Compound & Space group & System & Functional & Remark & Result \\
\hline
Mg3B2N4 & P42/n & (111) surface, from the bulk band edges & ML-HSE06 hybrid DFT & - & E$_{vac}$ − E$_{VBM}$ 5.10 eV \\
Cu$_{2}$BeO$_{4}$ & Pnma & - & ML-PBE0 & - & ion-clamped dielectric constant 9.1 \\
ZnTa$_{2}$O$_{6}$ & P321 & (10$\bar{1}$0) face & ML-r2SCAN meta-GGA & - & surface energy σ 1.27 J/m^2 \\
amorphous Si$_{0.81}$Y$_{0.19}$O$_{x}$N$_{y}$ (N/(N+O) = 0.37) & - & - & ML-r2SCAN meta-GGA & a learned potential made the glass & formation energy -2.31 eV per atom \\
Ba$_{2}$Cu$_{3}$O$_{5}$ & Cmmm & O hopping between interstitial positions, ion charge: -2, path: the easiest & ML-r2SCAN on a learned potential's paths & - & migration barrier 1.43 eV \\
Cs$_{4}$(OCN)Cl$_{3}$ & I4mm & Sc replacing Cs & an ML model of the study of a defect (r2SCAN, against HSE06's band edges, with one trapped carrier's self-interaction removed) & further charges may be stable & E$_{f}$(defect) at E$_{F}$ = (E$_{V}$ + E$_{C}$)/2 for the most favorable chemical potentials 3.13 eV \\
Bi$_{6}$GeSe$_{10}$ & R$\bar{3}$m & - & ML-G0W0 with spin-orbit coupling & - & estimated bandgap 0.51 eV \\
SrCoO$_{2}$(TeO$_{3}$)F & Pbca & F-on-O antisite defect & ML-DD-RSH-CAM & further charges may be stable & (0/+) donor level above the valence band 3.15 eV \\
Mg$_{2}$FeAlMo$_{2}$O$_{8}$ & Cmcm & - & ML-r2SCAN+U & - & effective mass of electrons 9.8 m_e \\
Ca$_{2}$BiVO$_{6}$ & Cmc2$_{1}$ & - & ML-HSE06 hybrid DFT & - & ion-clamped dielectric constant 3.68 \\
single-layer gallium telluride supported on tin(100) & - & - & ML-r2SCAN+rVV10 with HSE06 band edges & this method failed a lab check & n-type barrier height 0.64 eV \\
La2CdS4 & Fd-3m & (110) surface & ML-r2SCAN+rVV10 & - & surface energy σ 0.74 J/m^2 \\
Al0.4375Ga0.5625As0.3125P0.6875/MgS0.8125Se0.125Te0.0625 on AlAs0.875Sb0.125(001) & - & - & ML-HSE06 with spin–orbit coupling & this method failed a lab check & conduction band offset ΔE$_{c}$ (positive if lower in Al$_{0.4375}$Ga$_{0.5625}$As$_{0.3125}$P$_{0.6875}$) 0.38 eV \\
Er4Nb4Al & Fmmm & - & ML-r2SCAN meta-GGA & - & formation energy per atom -0.03 eV per atom \\
V$_{3}$Si & I4/mcm & (211) face & ML-RPBE & - & energy of nitrogen adsorption with the revised Perdew–Burke–Ernzerhof (RPBE) functional -2.40 eV \\
Y$_{5}$Ga$_{2}$Co & I4/mcm & - & ML-r2SCAN meta-GGA & - & formation energy per atom -0.37 eV per atom \\